Estimates, from a fitted model

For each compound: ML-estimated refractive index n; ML-estimated thermal conductivity λ [W/mK]; ML-estimated average atomic volume [Å³]; ML-estimated Debye characteristic temperature [K]; ML-estimated bandgap [electronvolts]
Nb0.8Ta0.2BO4 (I41/amd) 2.28 12.9 8.92 757 4.33
Cs0.03PH8C2N3.97O4F 1.53 1.09 9.32 339 6.25
Pb0.552Cd0.273Sr0.1575Ba0.0175F2 1.68 0.68 15.77 244 5.47
Sc0.013Zn0.986Sb0.2461Te0.755 (F-43m) 3.06 4.15 28.0 230 1.60
BaEu1.85Dy0.15PtO5 2.32 2.85 14.47 310 1.86
CeBiS3 (cerium bismuth sulfide) 3.34 0.73 24.8 234 0.87
CdFeSbTe 4.00 2.33 26.0 183 0.46
CsPrGeO4 1.83 1.56 17.37 301 5.18